Surrogate-model predictions

According to ML-predicted HSE06, the F_O-Re_Hf complex in monoclinic HfO2 (remark: shallow levels aren't counted) has a transition level for 0/-1 relative to the VBM of 4.7 eV. At the ML-HSE06 level, a single S atom replacing P adjacent to the Cu_i defect in cubic GaP (remark: shallow levels aren't counted) shows a ε(+2/0) referenced to the valence band edge of 1.39 eV. At the ML-estimated HSE06 level, C on the La sublattice paired with one Fe atom in an interstitial position at nearest-neighbour distance in hexagonal La2O3 (P-3m1) (remark: shallow levels aren't counted) shows a E(+5/+4) − E_VBM of 0.96 eV. According to surrogate HSE06, the Ti_Si substitutional defect with the As_C substitutional defect as its nearest neighbour in 4H-SiC (remark: shallow levels aren't counted) has a transition level for +1/0 relative to the VBM of 2.34 eV.